Machine-learning estimates, not calculations

2H-tungsten(IV) selenide, potassium-rhenium pair (K$_\text{W}$–Re$_\text{W}$)
functional: estimated HSE06
remark: shallow levels aren't counted
charge-state transition level (2-/3-) referenced to the VBM: 1.3 eV

alpha-aluminum(III) oxide [R-3c], lithium-tin pair (Li$_\text{Al}$–Sn$_\text{Al}$)
functional: estimated HSE06
remark: shallow levels aren't counted
charge-state transition level (-/3-) referenced to the VBM: 6.71 eV

2H-moly disulfide [P6$_3$/mmc], silicon-silicon pair (Si$_\text{Mo}$–Si$_\text{Mo}$)
functional: estimated HSE06
remark: shallow levels aren't counted
charge-state transition level (-/2-) referenced to the VBM: 0.56 eV

low quartz (silicon(IV) oxide), beryllium-vacancy pair (Be$_\text{Si}$–V$_\text{O}$)
functional: ML-estimated HSE06
remark: shallow levels aren't counted
charge-state transition level (2+/+) referenced to the VBM: 0.39 eV